| Compound | Space group | System | Theory | Remark | Result |
|---|---|---|---|---|---|
| Ba3Ga2O6 | I4/mmm | - | ML-r2SCAN | - | electron Frohlich coupling 1.9 |
| ZnGa2GeN4 | Pc | - | ML-r2SCAN | - | Young's modulus 276 GPa |
| trigonal Mg₂PbRb₃F₉ | P-3m1 | - | ML-r2SCAN | - | vibrational free energy (298 K) -11 meV/atom |
| Ni2AuSi4 | R-3m | - | ML-r2SCAN | - | resistivity times mean free path along best axis 11 ×10⁻¹⁶ Ω m² |
| monoclinic Sn₂MgSe₄ | C2 | - | ML-HSE06 | - | predicted band gap with spin-orbit coupling 1.0 eV |
| DyAuN | P42/mmc | - | ML-r2SCAN | - | highest plasma frequency 5.3 eV |
| Zr3Ni4Ge2Si2 | Immm | - | ML-r2SCAN | - | elastic constant (C33) 336 GPa |
| cubic NbCu₃Te₄ | P-43m | Nb-site vanadium, growth conditions giving the lowest defect formation energy | ML-r2SCAN+rVV10 with HSE06 band edges | further charges may be stable | formation energy with Fermi level at valence band top (charge -1) 1.4 eV |